Q: What does ML-PBEsol give for Ti4Pb4C (titanium lead carbide) [R-3m, rhombohedral]?
A: The enthalpy of formation is -0.38 eV per atom.

Task: estimate the ML-r2SCAN result for the (2 2 1) face of Ca-Rh-Sn compound Ca3Rh2Sn7 [Cmmm, orthorhombic].
Answer: work function φ 3.92 eV

Task: estimate the ML-r2SCAN+rVV10 result for the gallium oxide (010) (β-gallia structure)/nickel (111) interface (remark: this method failed a lab check).
Answer: ideal work of separation (W_sep) 2.18 J/m²

Q: What does ML-r2SCAN give for BaO2 [I4/mmm]?
A: The electronic part of the relative permittivity at the r²SCAN level is 3.40.

Q: What does ML-r2SCAN with HSE06's shift give for amorphous Zr65W18Ge17 (at.%) (remark: a learned potential made the glass; this method failed a lab check)?
A: The estimated Tauc bandgap E_g is 2.69 eV.

Q: What does ML-r2SCAN+rVV10 give for SrS2F10 [C2/c] (remark: without LO-TO splitting)?
A: The top zone-centre optical mode is 811 cm^-1.

Q: What does ML-r2SCAN with HSE06 band edges give for interstitial In in MgIn2O4 [Fd-3m] (remark: further charges may be stable)?
A: The trap level E_t − E_v (0/+1) is 3.61 eV.

Task: estimate the ML-r2SCAN+rVV10 result for amorphous SiO2–Y2O3–TiO2 (60.9 mol% SiO2, 24.2 mol% Y2O3, 14.9 mol% TiO2) (remark: a learned potential made the glass).
Answer: E_form -3.37 eV per atom